Rough figures, taken from calculations and perturbed at random

monoclinic HfO2, vacancy–niobium complex (V_{O}–Nb_{Hf}) by approximate HSE06 hybrid DFT => (−/2−) double acceptor level above the valence band 5.33 eV
θ-Al2O3 (C2/m), vacancy of O next to interstitial H by approximate HSE06 hybrid DFT => E_bind (energy cost of separating the pair) for V_{O}^2+ + H_{i}^+ → (V_{O}-H_{i})^3+ -0.85 eV